Estimates, from a fitted model

For each compound: ML-estimated electron affinity χ [electron volts]; ML-estimated Debye temperature [K]; ML-estimated formation enthalpy [eV atom⁻¹]; ML-estimated total thermal conductivity [W/(m K)]; ML-estimated band gap [eV]
Se0.8Te0.2 4.51 157 -0.01 1.23 1.44
TaBiF<sub>8</sub> 4.14 215 -2.90 0.81 4.87
HgH<sub>4</sub>C<sub>6</sub>N<sub>3</sub>F<sub>2</sub> 3.28 206 -0.14 1.57 3.42
As0.2P0.8 4.02 290 -0.04 11.0 0.28
TiO<sub>1.99</sub>Sn<sub>0.01</sub> 4.52 742 -3.26 6.6 3.21
Sr1.2Sn0.8N2 2.23 419 -0.67 5.1 1.63
Cd7Te5Se2 4.51 165 -0.56 2.57 1.40
Bi2Te2.94O0.06 4.58 160 -0.17 1.26 0.19
Cd<sub>2.9</sub>Ca<sub>0.1</sub>P<sub>2</sub> 4.04 227 -0.26 2.08 0.79
Ge2H5I3SnC 3.60 142 -0.18 0.98 1.83
KSe 1.76 188 -1.10 1.10 1.70
SiH<sub>6</sub>CsCeF<sub>3</sub> 2.00 261 -1.57 1.30 3.31
InH<sub>5</sub>CBr<sub>3</sub>N<sub>2</sub> 3.47 167 -0.49 1.02 3.02
Zn<sub>2</sub>O 4.02 291 -0.97 8.3 1.75
Cu<sub>2</sub>GeSe<sub>1.1</sub>S<sub>1.9</sub> 4.38 289 -0.35 1.54 1.41
Cs6Al2GaSbAs4 1.07 140 -0.65 0.65 1.17
GeH<sub>6</sub>CBr<sub>3</sub>N 3.25 175 -0.43 0.96 2.85
Ge0.9Sn1.1N2 3.80 421 -0.02 11.6 1.83
OH<sub>6</sub>SbMoBr<sub>3</sub> 3.75 154 -0.54 1.09 2.26
GeMoWS6 4.42 270 -0.71 14.6 1.69
Ca<sub>3</sub>Lu<sub>8</sub>S<sub>15</sub> 3.14 272 -2.32 2.49 2.82
Ga<sub>1.2</sub>Al<sub>0.8</sub>O<sub>3</sub> 3.04 688 -2.76 9.8 5.87
Sr0.94Eu0.06Se 2.48 251 -2.35 3.81 3.29
SnGeH<sub>5</sub>N<sub>2</sub>Cl<sub>3</sub> 3.01 204 -0.60 1.06 3.50
Si<sub>0.3</sub>Sn<sub>0.7</sub>Se<sub>2</sub> 4.76 167 -0.46 1.63 1.67
orthorhombic BrPb (Pnma) 3.80 111 -0.70 1.90 1.57
Ag<sub>16</sub>Sn<sub>3</sub>Ge<sub>2</sub>Te<sub>15</sub> 3.98 127 -0.15 0.232 0.80
Yb<sub>2</sub>AlIn<sub>3</sub>Sb<sub>6</sub> 4.05 193 -0.49 1.15 0.29
trigonal Ba<sub>0.96</sub>Ca<sub>0.04</sub>Cu<sub>2</sub>SnS<sub>4</sub> (P3<sub>1</sub>) 3.46 274 -0.96 0.91 2.07
NaBa<sub>2</sub>Al(CN<sub>2</sub>)<sub>4</sub> 0.83 346 -0.71 2.22 4.23
Al<sub>0.81</sub>In<sub>0.19</sub>P 3.98 453 -0.70 17.1 2.41
HgC<sub>4</sub>N<sub>6</sub> 3.04 165 0.58 3.26 4.10